Machine-learning estimates, not calculations

Crystal & Symmetry & System & Functional & Rate-limiting migration barrier [eV] \\
\hline
YF3 & Pnma & migration of interstitial palladium, orthorhombic, charge +2 & estimated HSE06 & 1.87 \\